Machine-learning estimates, not calculations

We ran estimated HSE06 on the C_Hf-In_Hf complex in monoclinic HfO2 (remark: shallow levels aren't counted) and found that its ε(+2/+1) above the valence band maximum is 0.5 eV. We ran ML-estimated HSE06 on tin at a silicon site beside oxygen in place of one carbon atom in 4H-SiC (P63mc) (remark: shallow levels aren't counted) and found that its ε(+1/0) − E_V is 1.96 eV.